Estimated by a model fitted to DFT

estimated r²SCAN run on cubic SiC in F-43m, V_C-mediated La_C diffusion, 3C, -1 charge state finished: migration barrier = 5.2 eV
surrogate HSE run on tetragonal titanium oxide (TiO2) in P42/mnm, Mo interstitial migration, rutile, +6 charge state finished: migration barrier = 1.36 eV
ML-predicted r²SCAN run on SnO2 in P42/mnm, Cd migration by the vacancy mechanism, rutile, on Sn's site, paired with a vacancy of Sn, charge -6 finished: migration barrier = 2.14 eV
ML-HSE run on Al2O3 in C2/m, As migration by the interstitial mechanism, θ-phase, charge +5 finished: migration barrier = 2.2 eV